formula	symmetry	system	theory	remark	result
Y₀.₇Si₀.₃O₁.₄₁N₀.₁₆/1L WS₂	-	-	ML-r²SCAN with hybrid band edges	a learned potential made the glass; this method failed a lab check	conduction band offset (barrier for electrons) 2.9 eV
Tb₂Al₆In₃Au₃N₁₄ (010) surface	Pc, no. 7	-	ML-r2SCAN	4f levels left out	valence band maximum below the vacuum level 4.7 eV
amorphous Si₂₂.₃Ta₈.₇Mg₁.₃O₆₇.₇	-	-	ML-r²SCAN+rVV10	a learned potential made the glass	Young's modulus of elasticity 68 GPa
Ge₂TeS₆	C2/m, no. 12	-	ML-r²SCAN+rVV10	without LO-TO splitting	highest phonon wavenumber at q = 0 (without LO–TO splitting) 373 cm⁻¹
Sn₃Cr deposited on HfO₂	-	-	ML-r2SCAN	a learned potential made the glass	unrelaxed interfacial separation energy per unit area 0.6 J m⁻²
SrTaO3	I4/mcm	-	ML-r2SCAN	-	plasma energy 4.8 eV
film of TaNi₃ on Si(111)	-	-	ML-r²SCAN with HSE06 band edges	this method failed a lab check	electron Schottky barrier 0.6 eV
iridium (Ir)	Fm-3m, no. 225	dilute Ag impurity	ML-r2SCAN	-	dissolution energy from the elemental solute 1.6 eV
Pd-Tl compound Pd₇Tl	Pbca, no. 61	-	ML-r2SCAN	-	predicted VBM–CBM gap 0.0 eV
P4/mmm FeNi(100) on P-62m CaAgAs(10-10)	-	-	ML-r²SCAN+rVV10 with HSE06 band edges	this method failed a lab check	electron Schottky barrier 0.0 eV
La₅C₂ (lanthanum carbide)	C2/c, no. 15	-	ML-OFR2	-	formation energy from the elements -0.1 eV per atom
cubic BaS(100)/pyrite-type PtAs₂(100) interface	-	-	ML-r²SCAN+rVV10 with HSE06 band edges	-	valence band step from PtAs₂ to BaS -1.3 eV
amorphous Al₂₇Nb₅.₂Hf₄.₈O₆₃	-	-	ML-r²SCAN+rVV10	a learned potential made the glass	mass density (ρ) 4.6 g/cm³
In4Ag3IrPt8	P3m1	(10-11) surface	ML-r²SCAN+rVV10	-	specific surface energy 1.6 J m⁻²
BaPdSn3	I4mm	-	ML-PBEsol + spin-orbit coupling	-	electron-phonon resistivity at 300 K 21 μΩ cm
amorphous GaGeSe (atomic ratio Ga:Ge:Se = 18:17:65)	-	-	ML-r²SCAN with HSE06's shift	a learned potential made the glass; this method failed a lab check	predicted optical band gap (Tauc) 1.6 eV
ZrSnSiO₆	P2₁/c, no. 14	-	ML-r²SCAN+rVV10	-	formation energy from the elements -2.9 eV per atom
P21/c BaO2H2(001) on P2/c ScTaO4(110), fit 2	-	-	ML-r²SCAN+rVV10 with HSE06 band edges	-	valence band step from ScTaO₄ to BaO₂H₂ 0.1 eV
K₂InPuO₆ (potassium indium plutonium oxide)	Fm-3m, no. 225	-	ML-r²SCAN+rVV10	without LO-TO splitting	highest phonon wavenumber at q = 0 (without LO–TO splitting) 775 cm⁻¹
Dy₆In₄Hg₅O₂₀ (dysprosium indium mercury oxide)	P-3m1, no. 164	-	ML-r²SCANh	-	high-frequency dielectric constant 4.3
Y6CoP2	P2/m	-	ML-r2SCAN	-	formation energy from the elements -0.8 eV per atom
Ba-Au compound BaAu₂	Fd-3m, no. 227	(331) slab	ML-r2SCAN	-	work function 2.6 eV
rhombohedral KLaO₂(10-14)/tetragonal BaSrTi₂O₆(110) [perovskite (100)] interface	-	-	ML-r²SCAN+rVV10 with HSE06 band edges	-	valence band step from BaSrTi₂O₆ to KLaO₂ -0.3 eV
V-Mg-Tc compound V₈MgTc₂	C2/m, no. 12	(31-1) slab	ML-r2SCAN	-	specific surface energy 2.6 J m⁻²